# Approximate values from a learned model for known or invented materials (not simulated directly)

- (001) SrSc₂TiS₆ surface (P2₁/c, no. 14): ML-r²SCAN VBM depth below vacuum 4.69 eV